- Dy₂OS₂(001) (P4/nmm) with a tetragonal ZnGa₂Se₄(100) overlayer: ML-r2SCAN+rVV10 with HSE06 band edges (remark: 4f levels left out) valence offset (film less substrate) -0.59 eV
- perovskite GdScO₃(001) with a perovskite SrBiO₃(101̄) overlayer: ML-r2SCAN+rVV10 with HSE06 band edges (remark: 4f levels left out) valence offset (film less substrate) 1.18 eV
- R-3m KLaO2(0001) on F-43m InP(100): ML-r2SCAN+rVV10 with HSE06 band edges valence offset (film less substrate) -0.61 eV
- cubic AlP(111)A with a cubic Ge(111) overlayer, coincidence cell 2: ML-r2SCAN+rVV10 with HSE06 band edges valence offset (film less substrate) 1.67 eV
- hexagonal CaAgAs(101̄0) with a cubic AlP(111)A overlayer: ML-r2SCAN+rVV10 with HSE06 band edges valence offset (film less substrate) -1.67 eV
- tetragonal Ga₂AsP(001) [zincblende (100)] with an antifluorite Na₂O(110) overlayer: ML-r2SCAN+rVV10 with HSE06 band edges valence offset (film less substrate) -2.46 eV
- tetragonal Ag₂BaGeS₄(001) with a cubic Na₂Se(111) overlayer: ML-r2SCAN+rVV10 with HSE06 band edges valence offset (film less substrate) -0.17 eV
- orthorhombic SrCO₃(001) with an orthorhombic Ca₂Si(100) overlayer: ML-r2SCAN+rVV10 with HSE06 band edges valence offset (film less substrate) 5.24 eV
- cubic GaAs(111)B with a cubic GaP(100) overlayer: ML-r2SCAN+rVV10 with HSE06 band edges valence offset (film less substrate) -0.50 eV
- cubic Li₂AgSb(100) with a X₁-La₂SiO₅(100) overlayer, coincidence cell 3: ML-r2SCAN+rVV10 with HSE06 band edges valence offset (film less substrate) -4.79 eV
- rhombohedral CdCN₂(112̄0) with a cubic HfO₂(110) overlayer: ML-r2SCAN+rVV10 with HSE06 band edges valence offset (film less substrate) -1.07 eV
- hexagonal MoTe₂(0001) with a tetragonal RbAlF₄(100) overlayer: ML-r2SCAN+rVV10 with HSE06 band edges valence offset (film less substrate) -4.62 eV
- cubic AlP(110) with a cubic SrF₂(111) overlayer: ML-r2SCAN+rVV10 with HSE06 band edges valence offset (film less substrate) -5.33 eV
- hexagonal ZnO(112̄0) with an orthorhombic YCuS₂(100) overlayer: ML-r2SCAN+rVV10 with HSE06 band edges valence offset (film less substrate) 1.73 eV
- hexagonal MoSe₂(0001) with a kesterite Cu₂ZnSnS₄(001) overlayer, coincidence cell 2: ML-r2SCAN+rVV10 with HSE06 band edges valence offset (film less substrate) 0.32 eV
- Fm-3m CdF2(111) on C2/m As2Te3(001): ML-r2SCAN+rVV10 with HSE06 band edges valence offset (film less substrate) -4.32 eV